Estimates for ideal, clean interfaces

- Pm-3m RbCaF3(110) on Immm K2PtS2(011): ML-estimated r2SCAN+rVV10 interface separation energy 0.45 J m-2
- cubic ZrN(100)/hexagonal Mg(10-10) junction: ML-estimated r2SCAN+rVV10 interface separation energy 1.43 J m-2
- tetragonal Pt2Si(100)/cubic LaB6(111) junction: ML-estimated r2SCAN+rVV10 interface separation energy 2.09 J m-2
- P4132 Ta3Al2C(100) on Fd-3m Bi2Ir2O7(100): ML-estimated r2SCAN+rVV10 interface separation energy 4.94 J m-2
- hexagonal PdTe(0001)/monoclinic MoO2(10-1) junction: ML-estimated r2SCAN+rVV10 interface separation energy 0.83 J m-2
- Pnma ScAlO3(100) on P-4m2 InGaP2(112) [zincblende (110)]: ML-estimated r2SCAN+rVV10 interface separation energy 0.56 J m-2
- face-centered cubic Pb(111)/cubic TaIr3(100) junction: ML-estimated r2SCAN+rVV10 interface separation energy 3.21 J m-2
- Na(110) on KTaO3(110) (cubic perovskite structure): ML-estimated r2SCAN+rVV10 (remark: this method failed a lab check: a work of adhesion's change between two substrates) work of interfacial separation per unit area 0.81 J m-2
- Cmmm BiTi8O7(010) on P-3m1 Ag2BaS2(0001): ML-estimated r2SCAN+rVV10 (remark: this method failed a lab check: work of separation) interface separation energy 0.71 J m-2
- orthorhombic Cr3C2(001)/tetragonal ThOSe(001) junction: ML-estimated r2SCAN+rVV10 (remark: this method failed a lab check: work of separation) interface separation energy 1.71 J m-2
- cubic CuCl(100)/kesterite-type Cu2ZnSnS4(100) junction: ML-estimated r2SCAN+rVV10 interface separation energy 1.44 J m-2
- orthorhombic SrSn(111)/rhombohedral NaInS2(10-14) junction: ML-estimated r2SCAN+rVV10 (remark: this method failed a lab check: work of separation) interface separation energy 0.69 J m-2
- rhombohedral Bi(0001)/B2 YbIn(111) junction: ML-estimated r2SCAN+rVV10 interface separation energy 1.06 J m-2
- R-3m Sb(0001) on R-3m LaCuO2(11-20): ML-estimated r2SCAN+rVV10 (remark: this method failed a lab check: work of separation) interface separation energy 0.41 J m-2
- P6/mmm LaZn5(11-21) on I4/mcm W5Si3(100): ML-estimated r2SCAN+rVV10 interface separation energy 2.54 J m-2
- cubic ScSe(100)/orthorhombic NaAlF4(010) junction: ML-estimated r2SCAN+rVV10 (remark: this method failed a lab check: work of separation) interface separation energy 0.18 J m-2
- body-centered cubic Ta(110)/orthorhombic InS(100) junction: ML-estimated r2SCAN+rVV10 (remark: this method failed a lab check: work of separation) interface separation energy 2.9 J m-2
- cubic YZn(100)/tetragonal Ta2Ni(211) junction: ML-estimated r2SCAN+rVV10 interface separation energy 3.65 J m-2
- tetragonal MoO2(100)/Co2Si-type Ni2Ge(100) junction: ML-estimated r2SCAN+rVV10 interface separation energy 1.05 J m-2
- orthorhombic NiGe(001)/tetragonal MoO2(001) junction: ML-estimated r2SCAN+rVV10 interface separation energy 1.45 J m-2
- body-centered cubic Nb(100)/cubic Rb2O(111) junction: ML-estimated r2SCAN+rVV10 (remark: this method failed a lab check: work of separation) interface separation energy 0.44 J m-2
- cubic Mo3Ge(100)/trigonal CaZn2As2(0001) junction: ML-estimated r2SCAN+rVV10 (remark: this method failed a lab check: work of separation) interface separation energy 2.46 J m-2
- cubic Rb2O(110)/trigonal GaPO4(10-12) junction: ML-estimated r2SCAN+rVV10 interface separation energy 1.03 J m-2
- cubic LaNi2(100)/A15 Nb3Te(110) junction: ML-estimated r2SCAN+rVV10 interface separation energy 3.67 J m-2